Predictions of a model fitted to DFT for real and hypothetical materials (not simulated directly).

- amorphous Si63As25Mg12 oxynitride with 33% N: ML-DFT-r2SCAN (remark: a learned potential made the glass) predicted electronic band gap taking tail states into account 2.98 eV
- Sr2Zn3O5 [Cmmm]: ML-r2SCAN+U rigidity modulus 55 GPa
- tetragonal V2CsOS2 [P4/mmm, #123], (101) surface: ML-DFT-r2SCAN work function φ 3.04 eV
- amorphous aluminum-tin-germanium-selenium (31 at.% Al, 12 at.% Sn, 11 at.% Ge and 46 at.% Se): ML-DFT-r2SCAN (remark: a learned potential made the glass) total dielectric constant (electronic + ionic) 15.0
- PdPb2 on SiGe(001): ML-r2SCAN with HSE06 band edges (remark: this method failed a lab check) Schottky barrier height for electrons 0.79 eV
- Ag2ZnSiSeS3 [Cm], neutral Zn vacancy, Zn-rich: ML-DFT-r2SCAN energy of formation 2.66 eV
- orthorhombic ZrGe2(010)/trigonal Ba3MgNb2O9(10-12) contact, coincidence cell 2: ML-r2SCAN+rVV10 with HSE06 band edges (remark: this method failed a lab check) Schottky barrier height for electrons 0.27 eV
- rhombohedral SnBaF6 [R-3, #148], Se_F defect: ML-r2SCAN with HSE06 band edges (remark: further charges may be stable) trap level E_t − E_v (0/1-) 5.27 eV
- a-Si20.8Al18.4O43.7N17: an ML model of a learned potential mass density (ρ) 2.74 g cm⁻³
- amorphous tungsten-germanium-antimony (20 at.% W, 29 at.% Ge and 51 at.% Sb): ML-r2SCAN with HSE06's shift (remark: a learned potential made the glass; this method failed a lab check) predicted Tauc-plot optical bandgap 0.88 eV
- rhombohedral IrAuO2 [R-3m, #166], (11-20) surface, from the bulk band edges: ML-DFT-r2SCAN E_vac − E_VBM 5.21 eV
- InAs0.3125P0.6875/Hg0.125Zn0.125Cd0.3125Mg0.4375Se on GaSb(001): ML-HSE06 + SOC (remark: this method failed a lab check) conduction band offset E_c(second layer) − E_c(first layer) 0.33 eV
- hexagonal Sn3Sr2O8 [P6_3mc, #186], O_i defect, under the most favorable growth conditions for the defect: ML-r2SCAN with HSE06 band edges (remark: further charges may be stable) defect formation energy at mid-gap 2.15 eV
- tetragonal Pt3V [I4/mmm, #139], (110) surface: ML-DFT-r2SCAN work function φ 4.83 eV
- hexagonal MoCoTe4 [P6_3/mmc, #194], (10-13) surface: ML-DFT-r2SCAN γ_surf 0.30 J m⁻²
- cubic NiLaSb [F-43m, #216], O_Sb defect: ML-DFT-HSE06 (remark: further charges may be stable) trap level E_t − E_v (1+/0) 0.23 eV
- monoclinic In2HgCu2S5 [Cm, #8], Sn_In defect, under the most favorable growth conditions for the defect: ML-r2SCAN with HSE06 band edges (remark: further charges may be stable) defect formation energy at mid-gap 0.27 eV
- GaN(10-10) with a NbB2 overlayer: ML-r2SCAN with HSE06 band edges (remark: this method failed a lab check) Schottky barrier height for electrons 0.75 eV
- hexagonal InCr2C [P6_3/mmc, #194]: ML-DFT-r2SCAN formation energy from the elements 0.00 eV per atom
- AlAs(110) with a Zr5Ge3 overlayer: ML-r2SCAN with HSE06 band edges (remark: this method failed a lab check) Schottky barrier height for electrons 0.65 eV
- GaSb0.5As0.5/Ga0.0625Al0.9375P, pseudomorphic on GaAs(110): ML-HSE06 + SOC (remark: this method failed a lab check) valence band offset E_v(first layer) − E_v(second layer) 1.57 eV
- V3Sb on β-Ga2O3(001): ML-r2SCAN with HSE06 band edges (remark: this method failed a lab check) Schottky barrier height for electrons 0.11 eV
- triclinic C2H3AgN3O4Re [P-1, #2]: ML-r2SCAN+rVV10 bulk modulus 23.9 GPa
- rhombohedral AlBO3 [R-3c, #167], (10-11) surface, from the bulk band edges: ML-DFT-r2SCAN E_vac − E_VBM 8.94 eV
- hexagonal CoReP [P-62m, #189], (11-21) surface: ML-DFT-r2SCAN γ_surf 2.04 J m⁻²
- triclinic NaTmS2O8 [P-1, #2]: ML-DFT-r2SCAN hole effective mass 6.4 m0
- monoclinic Ga2Cr9Al8Mg7Li8 [C2, #5]: ML-DFT-PBEsol rigidity modulus 42.6 GPa
- orthorhombic Ru4V7B4 [Immm, #71], (001) surface: ML-DFT-r2SCAN work function φ 4.30 eV
- CdBe3Se4 [P-43m], (210) surface: ML-DFT-r2SCAN E_vac − E_VBM 5.97 eV
- orthorhombic Cu3PbO6 [Amm2, #38]: ML-r2SCAN, quasi-harmonic to first order direction-averaged linear expansion coefficient α_L(300 K) computed with the r2SCAN functional 8.1 ×10⁻⁶ K⁻¹
- GaAsSeS3 [P1], (111) surface: ML-r2SCAN+rVV10 E_vac − E_VBM 6.08 eV
- triclinic Si3PdSe8 [P-1, #2]: ML-r2SCAN and PBEsol+U ε_s 9.0